Estimated by a model fitted to DFT

compound	functional	remark	work of separation [J/m²]
C2/m Ni₃Sn₄(100) on top of I4̄2d copper gallium diselenide (101)	ML-r²SCAN+rVV10	this method failed a lab check: work of separation	1.56
Pt(111) on MoB(112) (α-MoB structure)	ML-r²SCAN+rVV10	this method has passed no lab check, and failed one on pairs that react	4.34
R3̄c iridium trifluoride (101̄1) on top of Fm3̄m strontium telluride (100)	ML-r²SCAN+rVV10	-	1.51
Fm3̄m nickel(111) on top of P6₃/mmc Zr₃Al₃C₅(0001)	ML-r²SCAN+rVV10	-	3.71
silver(111)/molybdenum disilicide (101) (molybdenum disilicide structure)	ML-r²SCAN+rVV10	this method has passed no lab check, and failed one on pairs that react	2.32
Cmcm ScSi(111) on Fm-3m Pb(100)	ML-r²SCAN+rVV10	-	1.17
Pnma nickel monosilicide (001) on top of P2₁2₁2 Pd₇Se₄(010)	ML-r²SCAN+rVV10	-	2.93
Pm3̄m Ni₃Ge(110) on top of Fm3̄m lanthanum dihydride (111)	ML-r²SCAN+rVV10	-	3.09
osmium(0001)/lithium metasilicate (100) (lithium metasilicate structure)	ML-r²SCAN+rVV10	this method failed a lab check: a work of adhesion's change between two substrates	0.61
P2₁/m zirconium trisulfide (001) on top of R3̄m strontium nitride iodide (0001)	ML-r²SCAN+rVV10	-	0.15
P6₃/mmc lutetium(101̄1) on top of C2/m Nb₆C₅(111̄)	ML-r²SCAN+rVV10	-	4.13
barium(110)/dititanium nitride (101) (anti-rutile structure)	ML-r²SCAN+rVV10	this method has passed no lab check, and failed one on pairs that react	1.52